| Crystal | Space group | Case | Theory | Remark | Result |
|---|---|---|---|---|---|
| MoTiZr amorphous alloy (atomic ratio Mo:Ti:Zr = 60:38:2) | - | - | ML-r2SCAN meta-GGA | a learned potential made the glass | formation energy 0.17 eV per atom |
| Zn2V4O9 | C2/m | - | ML-r2SCAN+U | - | estimated bandgap 0.32 eV |
| rhombohedral Rb2BH6N | No. 148 | (10-11) surface plane, from the bulk band edges | ML-r2SCAN meta-GGA | - | IP 4.61 eV |
| a-Si–Sr–O–N (33.6 at.% Si, 1 at.% Sr, 59.5 at.% O and 5.9 at.% N) | - | - | ML-HSE06 hybrid DFT | a learned potential made the glass | estimated gap with tail states 5.06 eV |